Estimated by a model fitted to DFT

Formula  Method  Work of separation [J m-2]
I4/m Ga2Te5(121) on P4/nmm BaZrN2(001)  ML-estimated r2SCAN+rVV10  0.7